compound	space group	system	method	result
Ca4GeSi	P4/mmm	at 300 K	ML-r2SCAN	isotopically pure lattice thermal conductivity 5.5 W/m-K
TlSr3AlO6	R3m	-	ML-r2SCAN	isotopically pure average lattice thermal conductivity at room temperature (r2SCAN, BTE) 3.03 W/m-K
Zr$_7$GeO$_{16}$	P1	at 300 K	ML-r2SCAN	isotopically pure lattice thermal conductivity 3.7 W/m-K
Cu$_2$Sn$_3$H$_5$Br$_5$O$_5$	P$\bar{3}$m1	at 300 K	ML-r2SCAN	isotopically pure lattice thermal conductivity 0.73 W/m-K
Sr$_2$LaInSe$_5$	Cmc2$_1$	-	ML-r2SCAN	isotopically pure average lattice thermal conductivity at room temperature (r2SCAN, BTE) 1.10 W/m-K
RhSnSbS$_6$	P4$_2$nm	at 300 K	ML-r2SCAN	isotopically pure lattice thermal conductivity 12.4 W/m-K
Bi$_2$GeO$_5$	C2/c	at 300 K	ML-r2SCAN	isotopically pure lattice thermal conductivity 0.99 W/m-K
Sr$_2$YGaS$_5$	Cmc2$_1$	at 300 K	ML-r2SCAN+rVV10	isotopically pure lattice thermal conductivity 2.50 W/m-K
Li$_5$Cu(PSe$_4$)$_2$	Pm	-	ML-r2SCAN	isotopically pure average lattice thermal conductivity at room temperature (r2SCAN, BTE) 1.14 W/m-K
K$_3$SbSe$_3$S	P4$_3$2$_1$2	at 300 K	ML-r2SCAN+rVV10	isotopically pure lattice thermal conductivity 0.46 W/m-K
Ra$_2$FeO$_3$Cl	P4/nmm	at 300 K	ML-r2SCAN+U	isotopically pure lattice thermal conductivity 3.16 W/m-K
Sc$_2$OSe$_2$	Cmc2$_1$	at 300 K	ML-r2SCAN+rVV10	isotopically pure lattice thermal conductivity 4.1 W/m-K
LaVO4	I41/a	-	ML-r2SCAN	isotopically pure average lattice thermal conductivity at room temperature (r2SCAN, BTE) 4.7 W/m-K
CsLiS	F-43m	at 300 K	ML-r2SCAN	isotopically pure lattice thermal conductivity 1.63 W/m-K
Ca2HgBe2Se5	Cmc21	temperature: 300	ML-r2SCAN+rVV10	isotopically pure average lattice thermal conductivity at room temperature (r2SCAN, BTE) 0.98 W/m-K
C$_{18}$H$_{19}$N	C2	-	ML-r2SCAN	isotopically pure average lattice thermal conductivity at room temperature (r2SCAN, BTE) 1.39 W/m-K
BaY$_4$Si$_5$O$_{17}$	P2$_1$/m	-	ML-r2SCAN	isotopically pure average lattice thermal conductivity at room temperature (r2SCAN, BTE) 2.16 W/m-K
SrWMoO$_7$	P2$_1$/c	at 300 K	ML-r2SCAN	isotopically pure lattice thermal conductivity 0.80 W/m-K
InAl$_2$P$_3$	Cc	at 300 K	ML-r2SCAN+rVV10	isotopically pure lattice thermal conductivity 24.5 W/m-K
Be2GeSiAs4	I-4	-	ML-r2SCAN	isotopically pure average lattice thermal conductivity at room temperature (r2SCAN, BTE) 67 W/m-K
Si$_3$BP$_5$	P1	temperature: 300	ML-r2SCAN+rVV10	isotopically pure average lattice thermal conductivity at room temperature (r2SCAN, BTE) 63 W/m-K
Sc$_4$InGa$_2$Se$_3$S$_7$	Cc	-	ML-r2SCAN+rVV10	isotopically pure average lattice thermal conductivity at room temperature (r2SCAN, BTE) 2.02 W/m-K
Li5SnP3	C2/c	temperature: 300	ML-r2SCAN	isotopically pure average lattice thermal conductivity at room temperature (r2SCAN, BTE) 1.74 W/m-K
CaSb2O4	Pbcm	-	ML-r2SCAN	isotopically pure average lattice thermal conductivity at room temperature (r2SCAN, BTE) 2.91 W/m-K